Machine-learning estimates, not calculations

{"compound": "tetragonal YSi2 (103)/hexagonal PbI2 (0001) stack", "method": "estimated r²SCAN+rVV10", "remark": "this method failed a lab check: work of separation", "ideal work of separation (W_sep) [J m-2]": 0.24}
{"compound": "hexagonal CdS (0001)B/rhombohedral Sb2Te2Se (0001) stack", "method": "estimated r²SCAN+rVV10", "ideal work of separation (W_sep) [J m-2]": 0.35}
{"compound": "Fd-3m YRh2(110) on Pnma Sr3SiO(100)", "method": "estimated r²SCAN+rVV10", "remark": "this method failed a lab check: work of separation", "ideal work of separation (W_sep) [J m-2]": 2.2}
{"compound": "cubic InP (111)A/hexagonal CaIn2P2 (0001) stack", "method": "estimated r²SCAN+rVV10", "ideal work of separation (W_sep) [J m-2]": 1.38}
{"compound": "P6/mmm NdGa2(0001) on R-3 BiI3(0001)", "method": "estimated r²SCAN+rVV10", "remark": "this method failed a lab check: work of separation", "ideal work of separation (W_sep) [J m-2]": 1.52}
{"compound": "TiAl3-type NbGa3 (101)/tetragonal LuPO4 (110) stack", "method": "estimated r²SCAN+rVV10", "remark": "this method failed a lab check: work of separation", "ideal work of separation (W_sep) [J m-2]": 0.81}
{"compound": "CuAu-type NbIr (101)/face-centered cubic Al (111) stack", "method": "estimated r²SCAN+rVV10", "ideal work of separation (W_sep) [J m-2]": 4.29}
{"compound": "cubic SrPd2 (100)/TiO2 (112) [I41/amd] stack", "method": "estimated r²SCAN+rVV10", "remark": "this method failed a lab check: work of separation", "ideal work of separation (W_sep) [J m-2]": 1.46}
{"compound": "cubic V3Sn (111)/hexagonal CaIn2P2 (0001) stack", "method": "estimated r²SCAN+rVV10", "remark": "this method failed a lab check: work of separation", "ideal work of separation (W_sep) [J m-2]": 3.01}
{"compound": "A-Nd2O3 (0001)/scheelite-type CaWO4 (112) stack", "method": "estimated r²SCAN+rVV10", "ideal work of separation (W_sep) [J m-2]": 1.18}
{"compound": "tetragonal HgCdTe2 (100) [zincblende (110)]/mullite-type Bi2Al4O9 (100) stack", "method": "estimated r²SCAN+rVV10", "ideal work of separation (W_sep) [J m-2]": 0.24}
{"compound": "Im-3m Cs(100) on P4/mmm NbRu(110)", "method": "estimated r²SCAN+rVV10", "ideal work of separation (W_sep) [J m-2]": 0.82}
{"compound": "body-centered cubic Mo (100)/monoclinic Nb2Se (001) stack", "method": "estimated r²SCAN+rVV10", "ideal work of separation (W_sep) [J m-2]": 2.71}
{"compound": "tetragonal Ta2Se (001)/thortveitite-type In2Si2O7 (110) stack", "method": "estimated r²SCAN+rVV10", "remark": "this method failed a lab check: work of separation", "ideal work of separation (W_sep) [J m-2]": 0.56}
{"compound": "Fm-3m PbF2(110) on P4mm BaTiO3(110)", "method": "estimated r²SCAN+rVV10", "ideal work of separation (W_sep) [J m-2]": 0.86}
{"compound": "R-3m NaLuS2(10-14) on Cmce KO(110)", "method": "estimated r²SCAN+rVV10", "ideal work of separation (W_sep) [J m-2]": 0.79}
{"compound": "C (110) (diamond type) with a Hf (0001) overlayer", "method": "estimated r²SCAN+rVV10", "remark": "this method failed its lab check", "separation work [J m-2]": 5.8}
{"compound": "tetragonal Pr2O2Te (101)/TiO2 (110) [P42/mnm] stack", "method": "estimated r²SCAN+rVV10", "ideal work of separation (W_sep) [J m-2]": 0.98}
{"compound": "TaN-terminated ε-Fe2N-type Ta2N (11−21) with a Zn (0001) overlayer", "method": "estimated r²SCAN+rVV10", "remark": "this method has passed no lab check, and failed one on pairs that react", "separation work [J m-2]": 2.56}
{"compound": "Fm-3m Au(110) on C2/m CuAl(001)", "method": "estimated r²SCAN+rVV10", "ideal work of separation (W_sep) [J m-2]": 2.85}
{"compound": "cubic LaTe (100)/cubic RuSi (110) stack", "method": "estimated r²SCAN+rVV10", "remark": "this method failed a lab check: work of separation", "ideal work of separation (W_sep) [J m-2]": 2.11}
{"compound": "B2 HoHg (100)/rhombohedral Ni3Se2 (10-11) stack", "method": "estimated r²SCAN+rVV10", "ideal work of separation (W_sep) [J m-2]": 2.76}
{"compound": "hexagonal Zr (0001)/β-DyH2 (111) stack", "method": "estimated r²SCAN+rVV10", "ideal work of separation (W_sep) [J m-2]": 2.18}
{"compound": "cubic NbO (100)/hexagonal SrAgP (10-10) stack", "method": "estimated r²SCAN+rVV10", "remark": "this method failed a lab check: work of separation", "ideal work of separation (W_sep) [J m-2]": 1.44}
{"compound": "Fd-3m YPt2(111) on Fm-3m Cu(111)", "method": "estimated r²SCAN+rVV10", "ideal work of separation (W_sep) [J m-2]": 3.12}
{"compound": "cubic FeRh (110)/tetragonal Ba2SnO4 (001) stack", "method": "estimated r²SCAN+rVV10", "remark": "this method failed a lab check: work of separation", "ideal work of separation (W_sep) [J m-2]": 1.23}
{"compound": "orthorhombic perovskite NdScO3 (100)/orthorhombic BiInO3 (100) stack", "method": "estimated r²SCAN+rVV10", "ideal work of separation (W_sep) [J m-2]": 2.57}
{"compound": "Fddd TiSi2(010) on Pm-3m ScF3(100)", "method": "estimated r²SCAN+rVV10", "remark": "this method failed a lab check: work of separation", "ideal work of separation (W_sep) [J m-2]": 0.74}
{"compound": "Pm-3m HfRu(111) on R-3m RbDyO2(0001)", "method": "estimated r²SCAN+rVV10", "remark": "this method failed a lab check: work of separation", "ideal work of separation (W_sep) [J m-2]": 0.43}
{"compound": "P-3m1 SrZn2As2(10-11) on Cmcm InPO4(010)", "method": "estimated r²SCAN+rVV10", "ideal work of separation (W_sep) [J m-2]": 0.73}
{"compound": "body-centered cubic Na (100)/α-Ti3AlC2 (0001) stack", "method": "estimated r²SCAN+rVV10", "ideal work of separation (W_sep) [J m-2]": 1.21}
{"compound": "orthorhombic LaYO3 (110)/spinel ZnRh2O4 (111) stack", "method": "estimated r²SCAN+rVV10", "ideal work of separation (W_sep) [J m-2]": 2.43}